formula; symmetry; case; method; remark; result
cubic C(111) contacted by TaB2(0001); -; -; ML-r2SCAN+rVV10 with HSE06 band edges; this method failed a lab check; electron barrier 4.38 eV
KBiZnTe3; Cmcm; (010) surface; ML-r2SCAN+rVV10; -; ionization energy 3.60 eV
Immm Ti3B4(001) on Cc Cu2SiSe3(010); -; -; ML-r2SCAN+rVV10 with HSE06 band edges; this method failed a lab check; electron barrier 0.51 eV
Os(0001)/C-ended W2C(110) interface; -; -; ML-r2SCAN+rVV10; this method failed a lab check; work of separation 4.15 J/m²
In0.3125Al0.6875As0.25P0.75/AlAs1−xSbx (x = 0.6875) (substrate: GaAs(001)); -; -; ML-HSE06 with spin–orbit coupling; this method failed a lab check; electron barrier from the first layer into the second -0.06 eV
Er(TeO3)Cl(0 0 1) surface; #62; from the bulk band edges; ML-r2SCAN; 4f levels left out; ionization energy 7.35 eV
Pt3P4(1 1 0) surface; #62; -; ML-r2SCAN; -; work function 5.20 eV
CaTe(100)/RbAlF4(001) heterostructure; -; -; ML-r2SCAN+rVV10 with HSE06 band edges; -; valence offset (film less substrate) 2.69 eV